# Values estimated by a neural network for possibly hypothetical materials (not simulated directly)

Within ML-r²SCAN, KInMo2O8 (potassium indium molybdenum oxide) [P-3m1] is found to have an ionic permittivity of 3.87.
GaAlS2 (gallium aluminum sulfide) [C2/c] was studied in ML-r2SCAN and r2SCAN+rVV10, where its ionic permittivity equals 8.5.
Within ML-r²SCAN, LiBiO2 (lithium bismuth oxide) [C2/c] is found to have an ionic permittivity of 30.1.
Ag2Cu3HfF12 (silver copper hafnium fluoride) [R-3m] was studied in ML-r2SCAN and HSE06, where its ionic permittivity equals 5.6.
Cs2KYF6 (cesium potassium yttrium fluoride) [Ibam] was studied in ML-r²SCAN, where its ionic permittivity equals 6.1.
Ge2CN2Cl2 [C2/m] was studied in ML-r2SCAN and HSE06, where its ionic permittivity equals 16.5.
GaNbO4 [P2/c] was studied in ML-r²SCAN, where its ionic permittivity equals 19.3.
Cd(C2H6TaTe)2(TeCN)2 [P-1] was studied in ML-r2SCAN and r2SCAN+rVV10, where its ionic permittivity equals 1.21.
RbInPo2 [I4/mcm] was studied in ML-r2SCAN and r2SCAN+rVV10, where its ionic permittivity equals 3.68.
Ba3Sr3As4P2 [P-62m] was studied in ML-r2SCAN and r2SCAN+rVV10, where its ionic permittivity equals 5.1.
Ca5As3O12F [P63/m] was studied in ML-r²SCAN, where its ionic permittivity equals 7.6.
MgZnPdF6 (magnesium zinc palladium fluoride) [P-31c] was studied in ML-r2SCAN and HSE06, where its ionic permittivity equals 3.58.
Within ML-r²SCAN, InPO4 [P2/c] is found to have an ionic permittivity of 5.8.
MgBi4S7 (magnesium bismuth sulfide) [Pmn21] was studied in ML-r2SCAN and r2SCAN+rVV10, where its ionic permittivity equals 51.
Within ML-r²SCAN, PrAs2O4N [P-1] is found to have an ionic permittivity of 6.9.
BaTaF7 (barium tantalum fluoride) [Pa-3] was studied in ML-r²SCAN, where its ionic permittivity equals 7.0.
Within ML-r²SCAN, SmCdAsO [R-3m] is found to have an ionic permittivity of 13.6.
Within ML-r²SCAN, CuFeRh2O5 (copper iron rhodium oxide) [Cmc21] is found to have an ionic permittivity of 7.0.
Within ML-r2SCAN+U and HSE06, MgFe3P3O12 [P1] is found to have an ionic permittivity of 3.84.
TiNbBiO6 (titanium niobium bismuth oxide) [P-1] was studied in ML-r²SCAN, where its ionic permittivity equals 47.
Ca3HfO5 (calcium hafnium oxide) [P21/c] was studied in ML-r²SCAN, where its ionic permittivity equals 15.3.
Within ML-r2SCAN and r2SCAN+rVV10, BiSCl [Pnma] is found to have an ionic permittivity of 32.7.
AlBaB3O7 [Cmme] was studied in ML-r²SCAN, where its ionic permittivity equals 6.2.
Within ML-r2SCAN+U and HSE06, SrCrF5 (strontium chromium fluoride) [C2/c] is found to have an ionic permittivity of 3.47.